## La2Cu4GaSn3 (P-4m2)
ML-r2SCAN results
average interband ε₂ between 800 and 2500 nm: 23.1

## Ca₆Cu₂₅Ni₄ (No. 225)
ML-r2SCAN results
average interband ε₂ between 800 and 2500 nm: 47.1

## Mg₆ZnGa₁₀ (No. 107)
ML-r2SCAN results
average interband ε₂ between 800 and 2500 nm: 78.7

## CrZn₁₂ (No. 139)
ML-r2SCAN results
average interband ε₂ between 800 and 2500 nm: 58.4

## TiAuGa₂ (No. 164)
ML-r2SCAN results
average interband ε₂ between 800 and 2500 nm: 32.2

## Y8Zn4Ni21Ge4Pd3 (C2/m)
ML-r2SCAN results
average interband ε₂ between 800 and 2500 nm: 48.0

## Ag₂Zn₆Al (No. 15)
ML-r2SCAN results
average interband ε₂ between 800 and 2500 nm: 60.0

## Zr₆Nb₂In₃O₆ (No. 8)
ML-r2SCAN results
average interband ε₂ between 800 and 2500 nm: 24.3

## Ba₂RhZn₄Ge₃ (No. 115)
ML-r2SCAN results
average interband ε₂ between 800 and 2500 nm: 25.1

## Ba₂Au₇Zn₁₂ (No. 42)
ML-r2SCAN results
average interband ε₂ between 800 and 2500 nm: 58.8

## La₅YTe₆ (No. 12)
ML-r²SCAN+rVV10 results
average interband ε₂ between 800 and 2500 nm: 2.5

## BaMg₃Ir (No. 194)
ML-r2SCAN results
average interband ε₂ between 800 and 2500 nm: 20.0

## SrBiAs (No. 12)
ML-r²SCAN+rVV10 results
average interband ε₂ between 800 and 2500 nm: 20.4

## ScVPtZn (No. 216)
ML-r2SCAN results
average interband ε₂ between 800 and 2500 nm: 29.9

## Sc₂SbAs (No. 194)
ML-r²SCAN+rVV10 results
average interband ε₂ between 800 and 2500 nm: 13.1

## V₂MgCSb (No. 123)
ML-r²SCAN+rVV10 results
average interband ε₂ between 800 and 2500 nm: 21.7

## Co₈Ni₃PdPt₄ (No. 123)
ML-r2SCAN results
average interband ε₂ between 800 and 2500 nm: 41.1

## Ti₃NiGa₂ (No. 123)
ML-r2SCAN results
average interband ε₂ between 800 and 2500 nm: 35.2

## BaIr₂Ga₉ (No. 191)
ML-r2SCAN results
average interband ε₂ between 800 and 2500 nm: 16.9

## Sr₂MgAl₇ (No. 99)
ML-r2SCAN results
average interband ε₂ between 800 and 2500 nm: 26.3

## Ca₂Ag₄Zn₃In (No. 115)
ML-r2SCAN results
average interband ε₂ between 800 and 2500 nm: 43.9

## Y₂Zn₄AgPd (No. 123)
ML-r2SCAN results
average interband ε₂ between 800 and 2500 nm: 40.3

## LaBaAgGa (No. 216)
ML-r2SCAN results
average interband ε₂ between 800 and 2500 nm: 25.7

## YCu₂Ca₅ (No. 71)
ML-r2SCAN results
average interband ε₂ between 800 and 2500 nm: 34.5